Machine-learning estimates, not calculations

ML-r²SCAN+rVV10 gives P4/nmm Ta2Se(001) on I-42d CuAlTe2(110) (remark: this method failed a lab check: work of separation) an interfacial work of separation of 0.28 J/m2.

ML-r²SCAN+rVV10 predicts that Nb₂C(100)/MnTiO₃(101̄4) (remark: this method failed a lab check: work of separation) has an interfacial work of separation of 2.44 J/m2.